Estimates from a network trained on simulations for possibly hypothetical materials (not calculations).

Calculations on As$_2$CFeO$_7$Y$_3$ (space group R3, No. 146) with ML-DFT-HSE06 yield an ε$_{inf}$ of 4.6.
With ML-HSE06 on a learned potential's paths, we obtain for Co migration by the vacancy mechanism in MnCo4GeO8 (space group P-1) (charge: 2, path: the easiest) a diffusion barrier of 0.8 eV.
With ML-DFT-r2SCAN, we obtain for GdMnNbGe5B4 (space group Cmm2) an estimated band gap of 0.0 eV.
Calculations on the (100) surface of Ti4OB (space group P2/m) with ML-DFT-r2SCAN yield a vacuum work function of 4.2 eV.